Compound	Space group	Case	Theory	Migration barrier [eV]
Ti6CoSe2	P-62m, hexagonal	interstitial selenium (Se_i) diffusion, path: the easiest	ML-r2SCAN on a learned potential's paths	1.37
BaBiO(AlO3)	Pnma, orthorhombic	barium vacancy (V_Ba) diffusion, ion charge: 2, path: the easiest	ML-HSE06 on a learned potential's paths	2.45
C2H5Cu2N5O5S	P21/c, monoclinic	hydrogen vacancy (V_H) diffusion, ion charge: 1, path: the easiest	ML-HSE06 on a learned potential's paths	0.72
Cu2HgGeS4	I-42m, tetragonal	interstitial copper (Cu_i) diffusion, path: the easiest	ML-r2SCAN+rVV10 on a learned potential's paths	0.23
TmRuSn	P-62m, hexagonal	interstitial ruthenium (Ru_i) diffusion, path: the easiest	ML-r2SCAN on a learned potential's paths	0.70
MgV2O6 (magnesium metavanadate)	C2/m, monoclinic	magnesium vacancy (v_Mg) diffusion, ion charge: 2, path: the easiest	ML-r2SCAN on a learned potential's paths	1.00
orthorhombic perovskite yttrium indium oxide	-	yttrium vacancy (V_Y) diffusion, ion charge: 3, path: the easiest	ML-r2SCAN on a learned potential's paths	2.85
LiV3O8	C2/c	Li migration by the vacancy mechanism, charge: 1, path: the easiest	ML-HSE06 on a learned potential's paths	0.94
Hf2CSe	P63/mmc, hexagonal	selenium vacancy (V_Se) diffusion, path: the easiest	ML-r2SCAN on a learned potential's paths	3.03
Hf3Zn3Sn2C3	P63/mmc	C migration by the interstitial mechanism, path: the easiest	ML-r2SCAN on a learned potential's paths	0.96
GaSe2	R3m	Se migration by the interstitial mechanism, path: the easiest	ML-r2SCAN+rVV10 on a learned potential's paths	0.33
Zr5N6	P63/mcm, hexagonal	nitrogen vacancy (V_N) diffusion, path: the easiest	ML-r2SCAN on a learned potential's paths	2.75